These calculated values have been blurred a little, so none is exact.

With exchange and correlation described by approximate r2SCAN+rVV10 with HSE06 band edges, the VBO (CaPdF6 relative to ZrO2) for CaPdF6(01-12) (R-3)/ZrO2(210) (Pca21) is -2.13 eV.
Note on S_Ge at the a-Ti0.50(Si,Ge)0.50/Si0.5Ge0.5 interface (layer 1, site 3, neighbors: 1 Ti + 2 Ge + 1 Si, sample 20): electron barrier height shift with approximate r2SCAN (VASP, relaxed) is -0.1 eV.
This section concerns diffusion of the N_O-V_O complex in titanium dioxide (I41/amd, anatase, q = +1) (remark: The lowest form's or the saddle's largest moves, in the smaller cell and then in HSE06, add up to over 0.8 Å, so HSE06's value is less sure), whose highest solute-jump saddle-point energy Esp in approximate HSE06 is about 0.65 eV.
Approximate r2SCAN puts the bulk-to-interface segregation energy ΔE_seg (GaAs bulk reference) for Sc in place of Ga or In at the interface of In0.25Ga0.75As on GaAs(001) (0.78×10¹⁴ per cm²) at -0.23 eV.
The approximate r2SCAN (VASP, relaxed) electron barrier height shift for a-Mo0.33Si0.67/Si interface model 1 with Al_Si in plane 2 (site 1, 4 Si in the first shell) is 0.2 eV.
As for crystalline V on amorphous ZrO2 with 7 O/nm² between them (remark: a learned potential made the glass), the work of separation W_sep without relaxation with approximate r2SCAN comes out at 2.27 J/m².
Q: What is the approximate HSE06 association energy (positive means attraction) for (N_O-Ti_Hf) (q = -1) from N_O (q = -1) + Ti_Hf (q = 0) for N_O–Ti_Hf in ferroelectric orthorhombic hafnium oxide? A: about 0.39 eV.
The reversible work per unit area to separate the interface into two free surfaces that approximate r2SCAN+rVV10 assigns to Ni(001) on ZnF2(100) (rutile structure) (remark: this method failed a lab check: a work of adhesion's change between two substrates) is about 1.1 J/m².
